ML-PBEsol+U gives ZnVF6 (P-1) an ε$_{s}$ of 8.7.
ML-r2SCAN meta-GGA gives monoclinic C$_{9}$H$_{16}$O$_{5}$S (P2$_{1}$) an ε$_{s}$ of 3.70.
ML-r2SCAN and r2SCAN+rVV10 predicts that tetragonal CsEuI$_{3}$ (P4/mbm) has an ε$_{s}$ of 8.2.
ML-r2SCAN+U, with HSE06's ε∞ predicts that BaCa3Mn4O12 (P-6m2) has an ε$_{s}$ of 32.6.
ML-r2SCANh gives monoclinic Li$_{7}$Mn$_{20}$O$_{40}$ (Cm) an ε$_{s}$ of 12.4.
ML-r2SCAN meta-GGA predicts that rhombohedral AuRhF$_{6}$ (R$\bar{3}$) has an ε$_{s}$ of 13.4.
ML-r2SCAN meta-GGA gives DyBiO2Se (I4mm) an ε$_{s}$ of 60.3.
ML-r2SCAN+U and HSE06 gives hexagonal NiMnO$_{2}$ (P6$_{3}$/mmc) an ε$_{s}$ of 13.9.
ML-r2SCAN meta-GGA gives BaMg2(PO4)2 (R-3) an ε$_{s}$ of 9.0.
ML-r2SCAN+U and HSE06 predicts that monoclinic Cr(SO$_{4}$)F (C2/c) has an ε$_{s}$ of 6.38.
ML-r2SCAN and r2SCAN+rVV10 predicts that orthorhombic SiP (silicon monophosphide) (Cmc2$_{1}$) has an ε$_{s}$ of 9.0.
ML-r2SCAN meta-GGA gives K2MgH4 (I4/mmm) an ε$_{s}$ of 7.3.
ML-r2SCAN and r2SCAN+rVV10 predicts that Ba2SeS (R-3m) has an ε$_{s}$ of 12.2.
ML-r2SCAN and r2SCAN+rVV10 predicts that tetragonal CaAs$_{2}$ (I4$_{1}$22) has an ε$_{s}$ of 16.9.
ML-r2SCAN+U and HSE06 gives triclinic La$_{2}$FePtO$_{6}$ (P$\bar{1}$) an ε$_{s}$ of 20.9.
ML-r2SCAN meta-GGA gives NiGaGeS4 (I-4) an ε$_{s}$ of 10.3.
ML-r2SCAN and HSE06 gives tetragonal NaCdInF$_{6}$ (P4$_{2}$nm) an ε$_{s}$ of 5.63.
ML-r2SCAN, with HSE06's ε∞ gives Mo2Ta3P3O16 (P1) an ε$_{s}$ of 10.5.
ML-PBEsol+U gives monoclinic NbAl$_{3}$SiHg$_{2}$O$_{10}$ (Pc) an ε$_{s}$ of 10.0.
ML-r2SCAN meta-GGA gives monoclinic SrPt(AsO$_{4}$)$_{2}$ (C2/c) an ε$_{s}$ of 9.0.
ML-r2SCAN meta-GGA predicts that rhombohedral Sr$_{3}$SnSeS$_{3}$ (R3m) has an ε$_{s}$ of 23.8.
ML-r2SCAN and r2SCAN+rVV10 predicts that rhombohedral Ca$_{2}$Si$_{3}$S$_{8}$ (R$\bar{3}$m) has an ε$_{s}$ of 10.4.
ML-r2SCAN meta-GGA gives tetragonal CaSnC$_{5}$N$_{6}$ (P$\bar{4}$m2) an ε$_{s}$ of 7.5.
ML-r2SCAN+rVV10 predicts that cubic MgF$_{2}$ (magnesium difluoride) (Fm$\bar{3}$m) has an ε$_{s}$ of 6.8.